According to ML-r2SCAN+rVV10, iron (110) deposited on anti-CdI2-type tantalum hemicarbide (01$\bar{1}$1) (remark: this method failed a lab check) has a reversible work per unit area to separate the interface into two free surfaces of 4.21 J/m^2.
According to ML-r²SCAN, BrOTb in No. 166 has a static k value of 8.8.
According to ML-r²SCAN, AsCaGa$_{2}$Ir$_{5}$O$_{18}$ in No. 160 has an estimated energy gap of 0.00 eV.
According to ML-r²SCAN, Ac$_{2}$LiO$_{6}$Sb in No. 12 has an estimated energy gap of 4.59 eV.